Properties predicted by machine learning for known or invented materials:

At the ML-r²SCAN level, amorphous SiO2/HfO2 with an oxide layer of Po, at 10.9×10¹⁴ cations/cm² (remark: a learned potential made the glass; this method failed a lab check; the HfO2 is largely crystalline) shows a V_th shift of -0.844 V.

According to ML-r²SCAN, the (100) surface of Y5AlSiS3 (Cm) has a surface energy per unit area of 0.76 J m-2.

According to ML-r²SCANh, Sc2Ge2O7 (C2/c, no. 15) (remark: without LO-TO splitting) has an ω_max(Γ) of 946 cm⁻¹.

At the ML-r²SCAN level, Pt2MgSc3 (Pmc21, no. 26) shows a bulk modulus B of 98 GPa.

At the ML model of a dielectric-dependent hybrid+SOC level, β-Al0.25In0.25Ga1.5O3/β-AlIn0.25Ga0.75O3 (substrate: β-Al1.25Ga0.75O3(010)) (remark: this method failed a lab check) shows a CBO (β-AlIn0.25Ga0.75O3 − β-Al0.25In0.25Ga1.5O3) of 0.67 eV.

According to ML-r²SCAN, the (311) surface of CdAu2S4 (Fd-3m) has a surface energy per unit area of 0.45 J m-2.

According to ML-HSE06, on the structure from r²SCAN+U+rVV10, LaYO3 (R-3) has an ε_∞ of 3.77.

At the ML-r²SCAN+U level, Mn4V5As4O20 (P-31m) shows a modulus of rigidity (G) of 60 GPa.

According to ML-HSE, Al6NiY2Si4 (R-3m, no. 166) has a predicted bandgap energy of 0.00 eV.

At the ML-HSE level, ordered MgTe0.5Se0.5(10-11) surface (R-3m, no. 166) (from the bulk band edges) shows a VBM depth below vacuum of 5.43 eV.

According to ML-r²SCAN, ScY2As3 (P-3m1) has a modulus of rigidity (G) of 58 GPa.

According to ML-r²SCAN, the carbon–tellurium anti-site defect pair in Cu2CTe3 (P2/m, no. 10) (charge: 0) has a formation energy of a close antisite pair of 4.02 eV.

At the ML-r²SCAN+rVV10 level, S6NP3 (I-42d, no. 122) shows an E_form of -0.18 eV per atom.

According to ML-r²SCAN+rVV10 with HSE06 band edges, lithium on the mercury site (Li_Hg) in ordered Mg0.25Hg0.25Cd0.5S (I-42m, no. 121) (remark: further charges may be stable) has an acceptor level (0/1-) above E_v of 0.32 eV.

According to ML-r²SCAN, CaYCr4N7 (P1) has an ε_∞ of 14.9.

According to ML-r²SCAN, a ScZn contact on Ga2AsSb (001) has an interface energy per unit area of -0.55 J m-2.

At the ML-r²SCAN level, Al3MgLa (I4mm, no. 107) shows a modulus of rigidity (G) of 37.6 GPa.

At the ML-r²SCAN level, Mn3Nb3Ge2Si (P-62m, no. 189) shows an E_form of -0.47 eV per atom.

According to ML-r²SCAN, TiPd9Te2 (P4/mmm) has a plasma energy of 3.11 eV.

According to ML-HSE, SnFeMg2KSi3O12 (P1, no. 1) has a predicted bandgap energy of 4.36 eV.

At the ML-r²SCAN+rVV10 level, C11H12O5 (P-1) (remark: without LO-TO splitting) shows an ω_max(Γ) of 3311 cm⁻¹.

At the ML-r²SCAN level, K2PtU3O12 (R-3m) shows a predicted bandgap energy of 1.52 eV.

According to an ML model of a dielectric-dependent hybrid+SOC, LaScO3/Ba0.5Sr0.5Hf0.25Sn0.75O3 (substrate: CaTiO3(001)) (remark: this method failed a lab check) has a VBO (LaScO3 − Ba0.5Sr0.5Hf0.25Sn0.75O3) of 0.83 eV.

According to ML-r²SCAN+rVV10 with HSE06 band edges, the 1L-MoSe2/PdBi2 interface (remark: this method failed a lab check) has an n-type SBH of 0.39 eV.

At the ML-r²SCAN+rVV10 with HSE06 band edges level, the W (110)/WO3 (−101) interface shows an n-type SBH of -0.09 eV.

According to ML-r²SCAN+rVV10, YLaSr9O12 (P1, no. 1) has a CBM effective mass of 0.61 m0.

At the ML-r²SCAN+rVV10 with HSE06 band edges level, Pbca ZnSb(100) on P31c Ge3N4(10-10), fit 2 shows a VBO (ZnSb − Ge3N4) of 1.78 eV.

At the ML-HSE06+SOC level, In0.625Al0.1875Ga0.1875As/In0.6875Al0.1875Ga0.125As on InAs(001) (remark: this method failed a lab check) shows a VBO (In0.625Al0.1875Ga0.1875As − In0.6875Al0.1875Ga0.125As) of 0.02 eV.

At the ML-r²SCAN, quasi-harmonic to first order level, Ga7Ni16Tm6 (Fm-3m, no. 225) shows a direction-averaged linear expansion coefficient α_L(300 K) computed with the r2SCAN functional of 11.9 ppm/K.

According to ML-r²SCAN+rVV10, C10H8BrNO3 (P21, no. 4) has an E_form of -0.21 eV per atom.

According to ML-r²SCAN, CsSm(CO3)2 (C2/c) (remark: without LO-TO splitting) has an ω_max(Γ) of 1552 cm⁻¹.

According to ML-r²SCAN+rVV10, a stack of two PdO3 monolayers (remark: this method failed a lab check) has a work of adhesion (W_ad) of 0.408 J m-2.